Machine-learning estimates, not calculations

When Na(110) on TaC(001) (rock salt structure) is calculated with ML-r2SCAN+rVV10 (remark: this method has passed no lab check, and failed one on pairs that react), the ideal work of separation is 0.93 J m⁻².
We ran ML-r2SCAN+rVV10 on a V2AlC (0001) (P63/mmc)/K3P (10-10) (P63/mmc) stack (remark: this method failed a lab check: work of separation) and found that its ideal work of separation is 0.75 J m⁻².
We ran ML-r2SCAN+rVV10 on a TiB2 (10-12) (P6/mmm)/HoNiSb (110) (F-43m) stack (remark: this method failed a lab check: work of separation) and found that its ideal work of separation is 2.86 J m⁻².
When the interface between Ir (001) and N-ended TaN (10−12) (tungsten carbide type) is calculated with ML-r2SCAN+rVV10 (remark: this method has passed no lab check, and failed one on pairs that react), the ideal work of separation is 3.18 J m⁻².
We ran ML-r2SCAN+rVV10 on Pm-3m Ti3InN(100) on P63/mmc Zr3Al3C5(0001) and found that its ideal work of separation is 3.02 J m⁻².
We ran ML-r2SCAN+rVV10 on a TaN (100) (Fm-3m)/ZrO2 (001) (P42/nmc) stack (remark: this method failed a lab check: work of separation) and found that its ideal work of separation is 2.22 J m⁻².
When a SrHg (111) (Pm-3m)/LiCoO2 (0001) (R-3m) stack is calculated with ML-r2SCAN+rVV10 (remark: this method failed a lab check: work of separation), the ideal work of separation is 1.48 J m⁻².
We ran ML-r2SCAN+rVV10 on a MoO3 (100) (Pnma)/LaTaO4 (100) (P21/c) stack and found that its ideal work of separation is 0.56 J m⁻².
We ran ML-r2SCAN+rVV10 on an Ir (100) (Fm-3m)/Ti2AlC (0001) (P63/mmc) stack and found that its ideal work of separation is 6.99 J m⁻².
When a CoSi2 (111) (Fm-3m)/Cr2AlC (0001) (P63/mmc) stack is calculated with ML-r2SCAN+rVV10, the ideal work of separation is 4.51 J m⁻².
When a LuMg (100) (Pm-3m)/DyCl3 (001) (Cmcm) stack is calculated with ML-r2SCAN+rVV10 (remark: this method failed a lab check: work of separation), the ideal work of separation is 1.48 J m⁻².
We ran ML-r2SCAN+rVV10 on the interface between Nb (110) and TiSi2 (111) (C54 type) (remark: this method has passed no lab check, and failed one on pairs that react) and found that its ideal work of separation is 3.73 J m⁻².
We ran ML-r2SCAN+rVV10 on Pm-3m ScPt3(100) on Pm-3n V3Si(110) and found that its ideal work of separation is 4.99 J m⁻².
When a HfC (100) (Fm-3m)/NiSb (0001) (P63/mmc) stack is calculated with ML-r2SCAN+rVV10, the ideal work of separation is 3.04 J m⁻².
When a TaSb2 (001) (C2/m)/CsBr (110) (Pm-3m) stack is calculated with ML-r2SCAN+rVV10 (remark: this method failed a lab check: work of separation), the ideal work of separation is 0.28 J m⁻².
When a V2AlC (0001) (P63/mmc)/SrAs (10-10) (P-62m) stack is calculated with ML-r2SCAN+rVV10 (remark: this method failed a lab check: work of separation), the ideal work of separation is 2.67 J m⁻².
We ran ML-r2SCAN+rVV10 on the interface between CuZn (110) and shcherbinaite-type V2O5 (001) (remark: this method failed a lab check: a work of adhesion's change between two substrates) and found that its ideal work of separation is 1.12 J m⁻².
We ran ML-r2SCAN+rVV10 on a PtTe2 (0001) (P-3m1)/SrY2O4 (001) (Pnma) stack (remark: this method failed a lab check: work of separation) and found that its ideal work of separation is 0.53 J m⁻².
When a Cu (100) (Fm-3m)/TiB2 (10-11) (P6/mmm) stack is calculated with ML-r2SCAN+rVV10, the ideal work of separation is 3.25 J m⁻².
When a RbH (100) (Fm-3m)/AgBr (100) (Fm-3m) stack is calculated with ML-r2SCAN+rVV10, the ideal work of separation is 0.78 J m⁻².
We ran ML-r2SCAN+rVV10 on a Re (10-10) (P63/mmc)/TiGa3 (001) (I4/mmm) stack and found that its ideal work of separation is 4.44 J m⁻².
When a FePt (100) (P4/mmm)/LiBr (110) (Fm-3m) stack is calculated with ML-r2SCAN+rVV10 (remark: this method failed a lab check: work of separation), the ideal work of separation is 1.02 J m⁻².
We ran ML-r2SCAN+rVV10 on Be(0001) on O-ended PtCoO2(01−11) (delafossite structure) (remark: this method has passed no lab check, and failed one on pairs that react) and found that its ideal work of separation is 3.43 J m⁻².
We ran ML-r2SCAN+rVV10 on Pm-3m Na3OCl(110) on I-42d SiO2(100) and found that its ideal work of separation is 1 J m⁻².
When an YbHg (100) (Pm-3m)/LaOS (110) (Cmce) stack is calculated with ML-r2SCAN+rVV10 (remark: this method failed a lab check: work of separation), the ideal work of separation is 2.73 J m⁻².
When P-6m2 WC(10-10) on P21/c As2S3(010) is calculated with ML-r2SCAN+rVV10 (remark: this method failed a lab check: work of separation), the ideal work of separation is 0.7 J m⁻².
When a RuO2 (110) (P42/mnm)/HgCdTe2 (001) (P-4m2) [zincblende (100)] stack is calculated with ML-r2SCAN+rVV10 (remark: this method failed a lab check: work of separation), the ideal work of separation is 0.59 J m⁻².
When a W2C (101) (Pbcn)/PrMg2 (111) (Fd-3m) stack is calculated with ML-r2SCAN+rVV10, the ideal work of separation is 3.51 J m⁻².
We ran ML-r2SCAN+rVV10 on a V3Si (100) (Pm-3n)/CuGaO2 (01-12) (R-3m) stack (remark: this method failed a lab check: work of separation) and found that its ideal work of separation is 2 J m⁻².
We ran ML-r2SCAN+rVV10 on a Zr3AlN (021) (Cmcm)/SrO (100) (Fm-3m) stack (remark: this method failed a lab check: work of separation) and found that its ideal work of separation is 1.17 J m⁻².
When a ScNi2 (111) (Fd-3m)/W (111) (Pm-3n) stack is calculated with ML-r2SCAN+rVV10, the ideal work of separation is 5.14 J m⁻².
We ran ML-r2SCAN+rVV10 on a SrPd5 (10-10) (P6/mmm)/LaSeF (10-12) (P63/mmc) stack (remark: this method failed a lab check: work of separation) and found that its ideal work of separation is 1.8 J m⁻².